Predictions of a model fitted to DFT for materials that may not exist (not simulated directly):

We ran ML-r2SCAN meta-GGA on rhombohedral Cu<sub>3</sub>Co<sub>3</sub>S<sub>8</sub> [R-3m, No. 166] and found that its cohesive energy including spin-orbit coupling is 3.88 eV/atom.

When tetragonal HfNb<sub>2</sub>Bi [P4<sub>2</sub>/mmc, No. 131] is calculated with ML-r²SCAN+rVV10, the unscreened intraband plasma energy is 3.12 eV.

When monoclinic Tl<sub>2</sub>FeSeF<sub>7</sub> [Cc, No. 9] is calculated with ML-r²SCAN+rVV10 shifted to the HSE06 gap, the refractive index along the c axis at 589 nm is 1.87.

When monoclinic V<sub>11</sub>TaB<sub>8</sub> [P2/m, No. 10] is calculated with ML-r2SCAN meta-GGA, the interband ε<sub>2</sub> at 3 eV is 18.8.

When AsNi4Cu [Pmmm] is calculated with ML-r2SCAN meta-GGA, the minimum unscreened plasma energy over polarizations is 3.59 eV.

We ran ML-r²SCAN with HSE06 band edges on P on O's site in LuBiO3 [C2/c] (in the growth that favours it most) (remark: further charges may be stable) and found that its formation energy E<sub>f</sub> of the defect with charge -1 for a Fermi level at the top of the valence band is 8.59 eV.

When an Al(100)/KZnF<sub>3</sub>(100) stack is calculated with ML-r²SCAN+rVV10, the interfacial dipole is 0.21 eV.

When CuH [Pnma] is calculated with ML-r²SCAN+rVV10, the phonon free energy F<sub>ph</sub>(100 K) is 107.2 meV atom⁻¹.

When orthorhombic PtAg<sub>5</sub>Si<sub>2</sub> [Immm, No. 71] is calculated with ML-r2SCAN meta-GGA, the transverse speed of sound is 1.71 km/s.

When triclinic AuBr<sub>2</sub> [P-1, No. 2] is calculated with ML-r²SCAN+rVV10, the conduction-band density-of-states effective mass is 2.49 m₀.

When tetragonal Al<sub>2</sub>Co<sub>2</sub>Au [P4/mbm, No. 127] is calculated with ML-r2SCAN meta-GGA, the avg. Im ε<sub>inter</sub> for λ from 800 to 2500 nm is 30.7.

When the InGaAs (In fraction 0.375)/InAlAs (In fraction 0.125) heterojunction, strained to GaAs (001) is calculated with ML-HSE06 + SOC, the estimated energy gap of In<sub>0.125</sub>Al<sub>0.875</sub>As is 1.86 eV.

We ran ML-r2SCAN meta-GGA on tetragonal CaPdGa<sub>5</sub> [P4/mmm, No. 123] and found that its interband ε<sub>2</sub> at 3 eV is 11.0.

We ran ML-r2SCAN meta-GGA on orthorhombic LaY<sub>2</sub>RhZn<sub>3</sub>Si<sub>2</sub> [Amm2, No. 38] and found that its maximum ρλ over the transport axes is 28.8 ×10⁻¹⁶ Ω m².

When SrTh31 [Pm-3m] is calculated with ML-GGA-PBEsol, the N(E<sub>F</sub>) is 1.28 per eV per atom.

We ran ML-r²SCAN shifted to the HSE06 gap on monoclinic SrV<sub>2</sub>O<sub>6</sub> (strontium metavanadate) [C2/m, No. 12] and found that its energy at which direct absorption first reaches 1 per micrometre is 4.57 eV.